Within ML-r2SCAN+rVV10, tetragonal Hf₇Zr₇C₂N₂Cl₂₀ (I4/mmm, no. 139) is found to have an electron effective mass of 2.72 m_e.
orthorhombic Ag₂AcF₅ (Cmcm, no. 63) was studied in ML-r2SCAN, where its electron effective mass equals 0.59 m_e.
triclinic Ca₃Er₃TiCrAg₄S₁₃ (P1̄, no. 2) was studied in ML-r2SCAN, where its electron effective mass equals 3.3 m_e.
Within ML-r2SCAN+rVV10, C11H11ClN2O (P21) is found to have an electron effective mass of 5.8 m_e.
hexagonal Rb₂PuSi₃O₉ (P6₃/m, no. 176) was studied in ML-r2SCAN, where its electron effective mass equals 21.6 m_e.
orthorhombic HfSeS (Pmn2₁, no. 31) (carriers: electrons) was studied in ML-HSE06 with spin-orbit coupling where it matters, over all directions, where its electron effective mass equals 0.67 m_e.
Within ML-r2SCAN+rVV10, monoclinic Tl₂Pb₃Br₈ (C2/m, no. 12) is found to have an electron effective mass of 0.57 m_e.
Within ML-r2SCAN+rVV10, Hg3O2(SO4) (P3121) is found to have an electron effective mass of 0.45 m_e.